Surrogate-model predictions

ML-estimated r²SCAN+rVV10 run on RuGa2(111) [Fddd] with a rubidium germanium iodide (100) [Pm-3m] overlayer finished: work of separation = 0.7 J/m²
ML-estimated r²SCAN+rVV10 run on tin selenide (100) [Pnma] with a ditantalum nitride (0001) [P-31m] overlayer (remark: this method failed a lab check: work of separation) finished: work of separation = 2.5 J/m²
ML-estimated r²SCAN+rVV10 run on SiGe(110) [F-43m] with a magnesium(10-11) [P6_3/mmc] overlayer (remark: this method failed a lab check: work of separation) finished: work of separation = 1.8 J/m²
ML-estimated r²SCAN+rVV10 run on cesium chloride (100) [Pm-3m] with a LaPd3(100) [Pm-3m] overlayer (remark: this method failed a lab check: work of separation) finished: work of separation = 0.6 J/m²